Approximate values from a learned model for possibly hypothetical materials (not calculations)

AuScHfSe4 [Pm] was studied in ML-HSE06, where its density equals 7.1 g/cm³.
Within ML-r2SCAN, NaB3O5 [C2/c] is found to have a density of 2.7 g/cm³.
Eu2Se2O [P4/mmm] was studied in ML-r2SCAN, where its density equals 6.9 g/cm³.
YNiAsPd3Pt9S25 [C2/m] was studied in ML-r²SCAN+rVV10, where its density equals 6.8 g/cm³.
Y2TiN2 [Pnma] was studied in ML-r2SCAN, where its density equals 5.3 g/cm³.
NbCaF8 [P-1] was studied in ML-r²SCAN+rVV10, where its density equals 3.3 g/cm³.
Within ML-r2SCAN, Al6GaMg [Cmmm] is found to have a density of 3.2 g/cm³.
CuU2Hf7Sr3O24 [P-1] was studied in ML-r2SCAN, where its density equals 8.0 g/cm³.
Al6SiC4S6O4 [P-1] was studied in ML-r²SCAN+rVV10, where its density equals 2.5 g/cm³.
Within ML-r²SCAN+U+rVV10, Co2Ag3Cl8 [C2/m] is found to have a density of 4.0 g/cm³.
Sc2TeS [R3m] was studied in ML-r²SCAN+D4, where its density equals 4.8 g/cm³.
Within ML-r²SCAN+rVV10, Zn2Au4Dy3 [Amm2] is found to have a density of 13 g/cm³.